Crystal & Space group & Case & Method & Formation energy [eV] \\
\hline
Ca2Mo3As3 & P-6m2 & neutral Ca vacancy, Ca-rich & ML-r²SCAN & 2.59 \\
orthorhombic Au1 Mg2 Sr1 & Cmcm & V(Au)^× center, under gold-rich conditions & ML-r²SCAN & 2.35 \\